ML-DFT (r2SCAN) gives the (102) surface of ScAsC (P4_2/mmc, No. 131) a work function of 4.01 eV. ML-DFT (r2SCAN) predicts that Ba5Sc5Zn2S16 (Cmc21) has a formation energy from the elements of -1.99 eV/atom.